Surrogate-model predictions for known or invented materials (not calculations)

ML-r2SCAN+rVV10 gives amorphous Te57Si26Nb17 (remark: a learned potential made the glass) a formation energy of -0.14 eV/atom.